At the ML-HSE06 + spin-orbit coupling level, the In0.3125Al0.6875P–Al0.0625Ga0.9375As0.5625Sb0.4375 heterointerface, coherently strained to (001)-oriented GaAs (remark: this method failed a lab check) shows a conduction-band offset (Al0.0625Ga0.9375As0.5625Sb0.4375 minus In0.3125Al0.6875P) of 0.23 eV.